Machine-learning estimates, not calculations

Calculations on substitutional Li on the Hf site immediately neighbouring the La-on-Hf substitution in polar orthorhombic HfO2 with ML-HSE06 yield a binding energy (positive if they attract) (La_Hf(0) + Li_Hf(+1) → La_Hf–Li_Hf(+1)) of 1.31 eV. Calculations on Sb on Sn's site next to interstitial Co in rutile SnO2 with ML-predicted HSE06 (remark: shallow levels aren't counted) yield a charge transition level (+3/+2) below the conduction band minimum of 1.21 eV. With ML-estimated HSE06, we obtain for a Mn_Zr substitution beside a B_Hf substitution in HfZrO4 (Pc) (an ordered alloy) an energy gain upon B_Hf(-1) + Mn_Zr(-1) → B_Hf–Mn_Zr(-2) of 0.28 eV. With ML-predicted HSE06, we obtain for the F_i defect and the C-on-B substitution on neighbouring sites in BN (F-43m) (remark: shallow levels aren't counted) a location of ε(+1/0) above the valence band edge of 0.6 eV.